Estimates for ideal, clean interfaces

surrogate r2SCAN+rVV10 run on film of orthorhombic FeAl6(100) on hexagonal MgB2(10-11) finished: work of separation = 2.3 J/m²
surrogate r2SCAN+rVV10 run on I41/a SrWO4(001) on P-4m2 Ga2AsP(001) [zincblende (100)] finished: work of separation = 0.9 J/m²